Machine-learned estimates follow: all values approximate what the named method would give, and none is a calculation or measurement. Some random noise has been added.

Entry for the Sc_i–Au_i pair in cubic ZnS: ML-predicted HSE06 hybrid DFT complex binding energy (neutral pair from neutral constituents, energy cost of separating the pair) = 2.1 eV.
Estimated complex binding energy (neutral defects, positive if bound) for the B–S complex (B_Hf–S_i) in monoclinic HfO2 (P2_1/c, #14) (ML-predicted HSE06 hybrid DFT): 3.12 eV.
The work of separation after relaxation that ML-predicted r2SCAN+rVV10 assigns to Au(111) bonded to Sc$_{2}$O$_{3}$(110) with 11.0 atoms/nm² of B in between (remark: this method failed a lab check: a work of adhesion's change between two substrates) is about 2.02 J m⁻².
We consider an extra Cr atom between lattice sites at the interface that Ge(111) forms with Mo$_{3}$Ge (A15) (remark: an idealized interface), for which the ML-predicted r2SCAN meta-GGA segregation energy per dopant atom is about -2.74 eV.
As for the Cu–Pt complex (Cu$_{\mathrm{Ge}}$–Pt$_{\mathrm{Ge}}$) in α-germanium, the binding energy of the complex (neutral pair from neutral constituents, energy released on pairing) with ML-predicted HSE06 hybrid DFT comes out at 0.0 eV.
Here the dopant segregation energy for an interstitial Na atom sitting between the a-TaYO$_{4}$ film and the Si(001) surface (remark: an idealized interface; a learned potential made the glass) is given by ML-predicted r2SCAN meta-GGA as -3.1 eV.
Checked the ML-predicted r2SCAN+rVV10 impurity-modified work of separation for GaPO$_{4}$(01$\bar{1}$2) covered first with 0.18 ML of Ti and then with Pt(001) (remark: this method failed a lab check: a work of adhesion's change between two substrates) and got 1.7 J m⁻².
The ML-predicted HSE06 hybrid DFT result for the E_bind (neutral pair from neutral constituents, energy released on pairing) of the Pd–Pd complex (Pd_Zr–Pd_i) in monoclinic ZrO2 (No. 14) is 4.77 eV.
Method: ML-predicted HSE06 hybrid DFT; property: pair binding energy (neutral pair from neutral constituents, > 0 is attractive); structure: hafnium incorporated on the tungsten sublattice adjacent to chlorine incorporated on the selenium sublattice (HfW–ClSe) in 2H-WSe$_{2}$; value: 1.64 eV.
For Ga on Ge's site next to Na on Ge's site in zinc-blende SiGe (F-43m, an ordered alloy), we find the ML-predicted HSE06 hybrid DFT E_bind (positive if bound) for neutral defects to be about 0.45 eV.
For a C(i)-As(Te) pair in cubic CdTe, the E_b for neutral pair from neutral constituents (isolated defects minus complex) at the ML-predicted HSE06 hybrid DFT level of theory is about 2.1 eV.
Estimated vacancy-dopant cluster binding energy (amount by which the neutral cluster lies below all its isolated neutral parts) for a vacancy whose nearest neighbours include three S and one As in diamond-cubic Ge (ML-predicted HSE06 hybrid DFT): 8.2 eV.
